Calculated results with some random noise added

sapphire (Al2O3), Zr_Al-Zr_Al pair / approximate HSE06 / binding energy of the complex formed via Zr_Al(0) + Zr_Al(+1) → Zr_Al–Zr_Al(+1) 1.06 eV